Surrogate-model predictions

LaNi₂ (100)/PbTe (100) interface by surrogate r2SCAN+rVV10 (remark: this method failed a lab check: work of separation) -> work of interfacial separation 1.5 J/m²
W₂B (001)/CeO₂ (110) interface by surrogate r2SCAN+rVV10 (remark: this method failed a lab check: work of separation) -> work of interfacial separation 2.7 J/m²
MoP (10-11)/YP (100) interface by surrogate r2SCAN+rVV10 -> work of interfacial separation 1.8 J/m²
ScPd₃ (100)/HfW₂ (111) interface by surrogate r2SCAN+rVV10 -> work of interfacial separation 4.8 J/m²
PrH₂ (110)/NdRhO₃ (100) interface by surrogate r2SCAN+rVV10 (remark: this method failed a lab check: work of separation) -> work of interfacial separation 3.2 J/m²
Pm-3m NbRh3(100) on Pnma HfSi(110) by surrogate r2SCAN+rVV10 -> work of interfacial separation 4.3 J/m²
AlB₂ (10-12)/cubic CdS (100) interface by surrogate r2SCAN+rVV10 (remark: this method failed a lab check: work of separation) -> work of interfacial separation 1.7 J/m²
LaH₂ (110)/Ni (100) interface by surrogate r2SCAN+rVV10 -> work of interfacial separation 2.1 J/m²
Li (100)/B (01-12) interface by surrogate r2SCAN+rVV10 (remark: this method failed a lab check: work of separation) -> work of interfacial separation 3.4 J/m²
Cu (110)/Dy₂O₃ (110) interface by surrogate r2SCAN+rVV10 (remark: this method failed a lab check: work of separation) -> work of interfacial separation 1.6 J/m²
β-Co (100)/Hf₃Ge₂ (110) interface by surrogate r2SCAN+rVV10 -> work of interfacial separation 4.5 J/m²
Ti (10-11)/TaIr₃ (110) interface by surrogate r2SCAN+rVV10 -> work of interfacial separation 6.3 J/m²
P63/mmc Ti(10-10) on P4/mmm MnIr(101) by surrogate r2SCAN+rVV10 -> work of interfacial separation 4.7 J/m²
AgGaS₂ (101)/Sr₂ZnN₂ (001) interface by surrogate r2SCAN+rVV10 -> work of interfacial separation 0.7 J/m²
ThRh₃ (100)/Co₂FeGa (111) interface by surrogate r2SCAN+rVV10 -> work of interfacial separation 5.2 J/m²
VB₂ (10-11)/LuS (100) interface by surrogate r2SCAN+rVV10 -> work of interfacial separation 2.2 J/m²